Estimated by a model fitted to DFT

We ran ML-predicted r2SCAN+rVV10 on Fm-3m cobalt disilicide (111) deposited on P2<sub>1</sub>/m PbTi<sub>3</sub>O<sub>7</sub>(001) (remark: this method failed a lab check: work of separation) and found that its ideal work of separation is 1.68 J m⁻².
We ran ML-predicted r2SCAN+rVV10 on C2/m AlNbO4(20-1) on P21/c ZrO2(110) and found that its ideal work of separation is 1.32 J m⁻².
When Nb(110) on ZnO(10−10) (wurtzite structure) is calculated with ML-predicted r2SCAN+rVV10 (remark: this method failed a lab check: a work of adhesion's change between two substrates), the ideal work of separation is 2.57 J m⁻².
We ran ML-predicted r2SCAN+rVV10 on Fm-3m Cu(111) on R-3 BaSnF6(01-12) (remark: this method failed a lab check: work of separation) and found that its ideal work of separation is 0.44 J m⁻².
When titanium nitride (001)/Si-terminated pentamolybdenum trisilicide (110) is calculated with ML-predicted r2SCAN+rVV10 (remark: this method has passed no lab check, and failed one on pairs that react), the ideal work of separation is 1.58 J m⁻².
When strontium(111)/lead tungstate (001) is calculated with ML-predicted r2SCAN+rVV10 (remark: this method failed a lab check: a work of adhesion's change between two substrates), the ideal work of separation is 1.17 J m⁻².
When Fm-3m vanadium nitride (100) deposited on P-62m tantalum nitride (10-10) is calculated with ML-predicted r2SCAN+rVV10, the ideal work of separation is 3.64 J m⁻².
We ran ML-predicted r2SCAN+rVV10 on Pmmn Cu3Sn(100) on Pm-3m ErMg(111) and found that its ideal work of separation is 2.59 J m⁻².
When P6<sub>3</sub>/mcm Zr<sub>5</sub>Al<sub>3</sub>C(10-10) deposited on Pbam Ru<sub>5</sub>Si<sub>3</sub>(110) is calculated with ML-predicted r2SCAN+rVV10, the ideal work of separation is 4.05 J m⁻².
We ran ML-predicted r2SCAN+rVV10 on Fm-3m potassium chloride (100) deposited on I4/mmm Ca<sub>4</sub>P<sub>2</sub>O(110) and found that its ideal work of separation is 0.39 J m⁻².
When P6<sub>3</sub>/mmc boron nitride (0001) deposited on R-3m Bi<sub>4</sub>Te<sub>3</sub>(10-14) is calculated with ML-predicted r2SCAN+rVV10, the ideal work of separation is 0.22 J m⁻².
When P4/mmm PdHg(101) deposited on C2/m niobium ditelluride (20-1) is calculated with ML-predicted r2SCAN+rVV10, the ideal work of separation is 0.97 J m⁻².